Neither calculated nor measured, every value below is a machine-learned model's estimate of what the named method would find. Some random noise has been added.

[ML-predicted HSE06] The defect-defect binding energy for H at a site normally held by Te and the Hf interstitial on neighbouring sites in zinc-blende CdTe (remark: all defects neutral) is 2.0 eV.
The value we adopt for the ML-predicted HSE06 pairing energy (isolated neutral defects minus neutral pair, positive if bound) of a pair of adjacent defects in ZnS (F-43m) comprising one Mn atom in an interstitial position and Na at an interstitial site is about 0.85 eV.
For a system consisting of a pair of adjacent defects in monolayer WS2 comprising an adsorbed Fe atom and the Ru adatom (remark: all defects neutral), the ML-predicted HSE06 defect-defect binding energy is about 2.0 eV.
Next is Be substituting for In as a nearest neighbour of the F-on-P substitution in zinc-blende InP, where ML-predicted HSE06 puts the complex binding energy (sum of the two neutral formation energies minus that of the neutral pair) at 1.8 eV.
ML-predicted HSE06 puts the pair binding energy (energy of the isolated neutral defects minus that of the neutral pair) for θ-Al2O3 with the Zn-on-Al substitution sitting right next to F at an interstitial site at 0.65 eV.
The value we adopt for the ML-predicted HSE06 binding energy (energy released when two neutral defects form a neutral pair) of zinc-blende InP containing one Li atom in an interstitial position and Re at a site normally held by In as nearest neighbours is 0.2 eV.
ML-predicted HSE06 | one H atom in an interstitial position immediately neighbouring Sb substituting for As in zinc-blende BAs (remark: all defects neutral) | binding energy | about 0.9 eV
For monolayer MoTe2 with an extra Zr atom on the monolayer sitting right next to one vanadium atom adsorbed on the sheet, the ML-predicted HSE06 pair dissociation energy (energy needed to split the neutral pair into isolated neutral defects) is 1.97 eV.
